A fitted model's guesses for known or invented materials:

Calculations on YH₂(110) [Fm-3m] deposited on La₂Zr₂O₇(110) [Fd-3m] with ML-r2SCAN+rVV10 with HSE06 band edges (remark: this method failed a lab check) yield a φ_Bn of 0.9 eV.